# Machine-learning estimates for known or invented materials

Within ML-HSE06 hybrid DFT, Li₈V₃SbF₂₄ [#194] is found to have an electronic permittivity of 2.19.

GeV₂F₁₂ [#148] was studied in ML-HSE06 hybrid DFT, where its electronic permittivity equals 2.46.

Within ML-HSE06 hybrid DFT, Ga₂TeSe [#186] is found to have an electronic permittivity of 7.53.

Bi₃PTe₆ [#160] was studied in ML-r2SCAN meta-GGA, where its electronic permittivity by r2SCAN equals 27.2.

Sr₃Mn₄V₂O₁₄ [#148] was studied in ML-HSE06, on the structure from r²SCAN+U, where its electronic permittivity equals 5.80.

Within ML-HSE06, on the structure from r²SCAN, yttrium scandate [#185] is found to have an electronic permittivity of 3.74.

Rb₂Sn₂O₃ [#199] was studied in ML-r2SCAN meta-GGA, where its electronic permittivity equals 4.29.

Within ML-r²SCAN+U and HSE06, FeMoTeO₆ [#102] is found to have an electronic permittivity of 5.95.

Ra₂GeS₄ [#15] was studied in ML-HSE06 hybrid DFT, where its electronic permittivity equals 4.50.

Within ML-HSE06, on the structure from r²SCAN, Mg2Zn2BrF7 [P21/m] is found to have an electronic permittivity in HSE06 of 2.31.

Within ML-r2SCAN meta-GGA, KScGe₂O₆ [#15] is found to have an electronic permittivity of 3.27.

Ca2HgCdTe4 [I-42m] was studied in ML-r2SCAN meta-GGA, where its electronic permittivity by r2SCAN equals 6.25.

Within ML-r2SCAN meta-GGA, Ba2GaO3 [C2/m] is found to have an electronic permittivity of 4.25.

Within ML-r²SCAN+U and HSE06, Ba2CoMoO6 [Fm-3m] is found to have an electronic permittivity of 4.92.

LiCa₃ScMg₃SeS₇ [#6] was studied in ML-r2SCAN meta-GGA, where its electronic permittivity by r2SCAN equals 5.07.

chalcopyrite MgSnSb₂ was studied in ML-r²SCAN and r²SCAN+rVV10, where its electronic permittivity equals 11.9.

Within ML-HSE06 hybrid DFT, TlSrLiF6 [P-31c] is found to have an electronic permittivity of 2.18.

Na₂SiW₃SeS₅ [#1] was studied in ML-HSE06 hybrid DFT, where its electronic permittivity equals 8.3.

Within ML-r2SCAN meta-GGA, barium holmium niobate [#225] is found to have an electronic permittivity by r2SCAN of 4.45.

Within ML-r²SCANh, Zr₃In₃Sb₃SeO₂₀ [#3] is found to have an electronic permittivity of 4.32.

RaRhF₆ [#2] was studied in ML-HSE06 hybrid DFT, where its electronic permittivity equals 2.71.

Within ML-r2SCAN meta-GGA, CH₃KO₄S [#14] is found to have an electronic permittivity of 2.24.

Within ML-HSE06 hybrid DFT, Ra3Tl2Cu5S5F5 [P4/nmm] is found to have an electronic permittivity of 5.21.

Be₂GeS₄ [#111] was studied in ML-r²SCAN and r²SCAN+rVV10, where its electronic permittivity equals 5.70.